Machine-learning estimates, not calculations

| crystal | symmetry | case | functional | result |
|---|---|---|---|---|
| Hf0.5Zr0.5O2 in hafnia's polar orthorhombic form, with Hf and Zr in alternate (001) planes | - | nearest-neighbor pair of a F_i interstitial and Re replacing a Hf atom | ML-estimated HSE06 | binding energy with pair and constituents neutral 2.76 eV |
| monoclinic HfO2 | P21/c | Cu_i defect immediately neighbouring Al occupying one Hf site | ML-predicted HSE06 | binding energy (positive if they attract) (Fermi level at mid-gap) 1.09 eV |